Compound, Symmetry, Case, Functional, Remark, Result
K7U6Zn6Se8O42, P-3m1, "(0001) surface, from the bulk band edges", ML-HSE06 hybrid DFT, -, VBM depth below vacuum 5.91 eV
Ge1 Mn1 Si1, "C2/c, #15", -, ML-r2SCAN meta-GGA, -, average linear thermal expansion coefficient at 300 K 13.9 ppm/°C
tristrontium uranate, "R-3, #148", (01-12) surface, ML-r2SCAN+rVV10, -, VBM depth below vacuum 4.15 eV
amorphous Sb33Ge14Se40Si13, -, -, ML-r2SCAN+D3, a learned potential made the glass, ΔE_f -0.12 eV per atom
Hf2Rh5NiB, Cm, -, "ML-r2SCAN, quasi-harmonic to first order", -, mean linear thermal expansion coefficient at 300 K from r2SCAN 8.2 ppm/°C
Na1 Nb1 O6 Sr3, "Cmc2_1, #36", -, ML-HSE06 hybrid DFT, -, estimated bandgap energy 4.91 eV
Hf5GaGe3, P63/mcm, -, ML-r2SCAN meta-GGA, without LO-TO splitting, highest optical phonon frequency at Γ 257 cm^-1
Al1 Co1 Cu1 Ni1, "F-43m, #216", -, ML-BEEF-vdW, -, estimated bandgap energy 0.00 eV